Surrogate-model predictions

Q: What does ML-estimated r²SCAN+rVV10 give for Pm-3m VIr3(111) on P63/mmc Mg(10-10)?
A: The interfacial work of separation is 3.17 J/m².

Q: What does ML-estimated r²SCAN+rVV10 give for a Re(0001)/NbSe3(10-1) junction?
A: The interfacial work of separation is 1.56 J/m².

Task: estimate the ML-estimated r²SCAN+rVV10 result for a V2AlC(10-10)/Sr3BiN(110) junction (remark: this method failed a lab check: work of separation).
Answer: interfacial work of separation 1.02 J/m²

Q: What does ML-estimated r²SCAN+rVV10 give for a HgIn(10-14)/AlInN2(100) [wurtzite (11-20)] junction (remark: this method failed a lab check: work of separation)?
A: The interfacial work of separation is 1.48 J/m².

Q: What does ML-estimated r²SCAN+rVV10 give for a Be(10-10)/Nb4N5(100) junction?
A: The interfacial work of separation is 3.05 J/m².

Task: estimate the ML-estimated r²SCAN+rVV10 result for P42/mnm RuO2(101) on Fm-3m Pt(110).
Answer: interfacial work of separation 2.21 J/m²

Q: What does ML-estimated r²SCAN+rVV10 give for a PbBrF(001)/RbMnF3(100) junction?
A: The interfacial work of separation is 0.41 J/m².

Task: estimate the ML-estimated r²SCAN+rVV10 result for a Ni3Si(111)/Na(110) junction.
Answer: interfacial work of separation 1.54 J/m²

Task: estimate the ML-estimated r²SCAN+rVV10 result for a Pd(111)/NaInSe2(11-20) junction (remark: this method failed a lab check: work of separation).
Answer: interfacial work of separation 1.71 J/m²

Task: estimate the ML-estimated r²SCAN+rVV10 result for Ag(111)/TaC(110) (remark: this method has passed no lab check, and failed one on pairs that react).
Answer: interfacial work of separation 2.76 J/m²

Q: What does ML-estimated r²SCAN+rVV10 give for a Ti(10-10)/Ta2C(01-11) junction?
A: The interfacial work of separation is 4.48 J/m².

Task: estimate the ML-estimated r²SCAN+rVV10 result for a TiSe(10-10)/Y6WO12(01-12) junction (remark: this method failed a lab check: work of separation).
Answer: interfacial work of separation 1.34 J/m²

Q: What does ML-estimated r²SCAN+rVV10 give for Cu(001) on WB(110) (α-MoB structure) (remark: this method has passed no lab check, and failed one on pairs that react)?
A: The interfacial work of separation is 3.21 J/m².

Q: What does ML-estimated r²SCAN+rVV10 give for a BAs(110)/CaWO4(112) junction?
A: The interfacial work of separation is 0.56 J/m².

Task: estimate the ML-estimated r²SCAN+rVV10 result for an InTaO4(110)/YAlO3(100) junction.
Answer: interfacial work of separation 1.6 J/m²

Q: What does ML-estimated r²SCAN+rVV10 give for a HfMo2(110)/Sc2S3(001) junction (remark: this method failed a lab check: work of separation)?
A: The interfacial work of separation is 2.12 J/m².

Q: What does ML-estimated r²SCAN+rVV10 give for a Sb2Te2Se(0001)/Ba2ZrS4(001) junction?
A: The interfacial work of separation is 0.33 J/m².

Task: estimate the ML-estimated r²SCAN+rVV10 result for R-3m RbNdS2(10-11) on I4/mmm BaO2(001).
Answer: interfacial work of separation 0.34 J/m²

Q: What does ML-estimated r²SCAN+rVV10 give for Fm-3m Co2FeAl(100) on Fd-3m Ge(100) (remark: this method failed a lab check: work of separation)?
A: The interfacial work of separation is 3.89 J/m².

Task: estimate the ML-estimated r²SCAN+rVV10 result for Mo(110)/NaF(001) (remark: this method failed a lab check: a work of adhesion's change between two substrates).
Answer: interfacial work of separation 0.36 J/m²

Task: estimate the ML-estimated r²SCAN+rVV10 result for a ThIr5(11-21)/rhombohedral Al2O3(01-12) junction (remark: this method failed a lab check: work of separation).
Answer: interfacial work of separation 2.19 J/m²

Q: What does ML-estimated r²SCAN+rVV10 give for Au(111)/NbB(111) (remark: this method has passed no lab check, and failed one on pairs that react)?
A: The interfacial work of separation is 2.87 J/m².

Task: estimate the ML-estimated r²SCAN+rVV10 result for a Fe3Al2Si4(001)/ZrTe2(0001) junction.
Answer: interfacial work of separation 1.16 J/m²

Task: estimate the ML-estimated r²SCAN+rVV10 result for a GaSb(110)/Gd3NbO7(100) junction.
Answer: interfacial work of separation 0.95 J/m²

Task: estimate the ML-estimated r²SCAN+rVV10 result for R3m MoS2(0001) on R3m BaTiO3(11-20).
Answer: interfacial work of separation 0.41 J/m²

Q: What does ML-estimated r²SCAN+rVV10 give for a K3Bi(0001)/ZnRh2O4(111) junction?
A: The interfacial work of separation is 1.9 J/m².

Q: What does ML-estimated r²SCAN+rVV10 give for a CaP(10-10)/ZnSiAs2(110) junction?
A: The interfacial work of separation is 1.23 J/m².

Q: What does ML-estimated r²SCAN+rVV10 give for a Cu(100)/Ir3Si(001) junction?
A: The interfacial work of separation is 4.75 J/m².

Task: estimate the ML-estimated r²SCAN+rVV10 result for a PtSi(011)/Pd4S(110) junction.
Answer: interfacial work of separation 3.83 J/m²

Q: What does ML-estimated r²SCAN+rVV10 give for P63/mmc WB2(0001) on P63mc CdS(10-10) (remark: this method failed a lab check: work of separation)?
A: The interfacial work of separation is 2.47 J/m².

Task: estimate the ML-estimated r²SCAN+rVV10 result for a Mo2C(010)/Ti2AlC(0001) junction.
Answer: interfacial work of separation 4.81 J/m²

Q: What does ML-estimated r²SCAN+rVV10 give for a TiSi2(111) [Fddd]/Sc5Si3(10-10) junction?
A: The interfacial work of separation is 3.08 J/m².